Surrogate-model predictions

* C2/m CoGe(100) on Fm-3m RbI(100): estimated r2SCAN+rVV10 (remark: this method failed a lab check: work of separation) W$_{sep}$ 0.39 J/m^2
* TiAl (110)/MoP (10$\bar{1}$0): estimated r2SCAN+rVV10 W$_{sep}$ 3.39 J/m^2
* Cr$_{3}$C$_{2}$ (100)/MnIr (101): estimated r2SCAN+rVV10 W$_{sep}$ 4.44 J/m^2
* Ta$_{5}$B$_{6}$ (010)/Mo$_{2}$GaC (10$\bar{1}$0): estimated r2SCAN+rVV10 W$_{sep}$ 3.24 J/m^2